Surrogate-model predictions for materials that may not exist (not calculations).

| crystal | method | remark | p-type SBH [eV] |
|---|---|---|---|
| ZrCr2 on GaN(0001) | ML-r2SCAN with HSE06 band edges | this method failed a lab check | 2.56 |
| Er3Si5 on 4H-SiC(000-1) | ML-r2SCAN with HSE06 band edges | this method failed a lab check; 4f levels left out | 1.14 |
| Cr₃Ge/BAs(001) contact | ML-r2SCAN with HSE06 band edges | this method failed a lab check | 0.52 |
| TiP on Si(001), with segregated Mg | ML-r2SCAN with HSE06 band edges | this method failed a lab check | 0.73 |
| Mo₃S₄/ZnO(101̄0) contact | ML-r2SCAN with HSE06 band edges | this method failed a lab check | 2.15 |
| ErS/O-terminated diamond(111) contact | ML-r2SCAN with HSE06 band edges | this method failed a lab check; 4f levels left out | 1.33 |
| CuZn/6H-SiC(0001) contact | ML-r2SCAN with HSE06 band edges | this method failed a lab check | 1.70 |
| La5Si3 on GaN(000-1) | ML-r2SCAN with HSE06 band edges | this method failed a lab check | 2.24 |
| Ru₂Si/GaAs(001) contact | ML-r2SCAN with HSE06 band edges | this method failed a lab check | 0.55 |
| ScSb/Si(110) contact, with segregated B | ML-r2SCAN with HSE06 band edges | this method failed a lab check | 0.58 |
| WB/6H-SiC(0001) contact | ML-r2SCAN with HSE06 band edges | this method failed a lab check | 1.80 |
| Hf5Si3 on GaN(10-10) | ML-r2SCAN with HSE06 band edges | this method failed a lab check | 2.45 |
| ZrRu₂/AlGaN₂(101̄0) contact | ML-r2SCAN with HSE06 band edges | this method failed a lab check | 2.40 |
| MoP/ZnO(101̄0) contact | ML-r2SCAN with HSE06 band edges | this method failed a lab check | 2.51 |
| Ru2P on CdS(10-10) | ML-r2SCAN with HSE06 band edges | this method failed a lab check | 1.83 |
| Pd₂As/4H-SiC(0001) contact | ML-r2SCAN with HSE06 band edges | this method failed a lab check | 1.68 |
| Pt5Ga3 on InAlAs2(001) | ML-r2SCAN with HSE06 band edges | this method failed a lab check | 0.72 |
| Sr on GaN(0001) | ML-r2SCAN with HSE06 band edges | this method failed a lab check | 2.79 |
| VNi₂Ga/AlGaSb₂(110) contact | ML-r2SCAN with HSE06 band edges | this method failed a lab check | 0.51 |
| Sc₅Sn₃/Si(001) contact | ML-r2SCAN with HSE06 band edges | this method failed a lab check | 0.97 |
| VIr/diamond(110) contact | ML-r2SCAN with HSE06 band edges | this method failed a lab check | 1.05 |
| VRh/6H-SiC(0001) contact | ML-r2SCAN with HSE06 band edges | this method failed a lab check | 1.68 |
| TiPdGe/GaP(001) contact | ML-r2SCAN with HSE06 band edges | this method failed a lab check | 1.15 |
| CrB/SiGe(001) contact | ML-r2SCAN with HSE06 band edges | this method failed a lab check | 0.32 |
| LaTe/AlN(0001) contact | ML-r2SCAN with HSE06 band edges | this method failed a lab check | 4.11 |
| TaRu on GaP(110) | ML-r2SCAN with HSE06 band edges | this method failed a lab check | 1.08 |
| YSe/In₂AsP(110) contact | ML-r2SCAN with HSE06 band edges | this method failed a lab check | 0.82 |
| LaTe/4H-SiC(0001̄) contact | ML-r2SCAN with HSE06 band edges | this method failed a lab check | 0.69 |
| PtAl₂/6H-SiC(0001̄) contact | ML-r2SCAN with HSE06 band edges | this method failed a lab check | 1.40 |
| ErH2 on Si(001), with segregated Ga | ML-r2SCAN with HSE06 band edges | this method failed a lab check; 4f levels left out | 0.89 |
| NiAl/Ga₂AsSb(001) contact | ML-r2SCAN with HSE06 band edges | this method failed a lab check | 0.31 |
| ZrSi₂/GaN(101̄0) contact | ML-r2SCAN with HSE06 band edges | this method failed a lab check | 2.49 |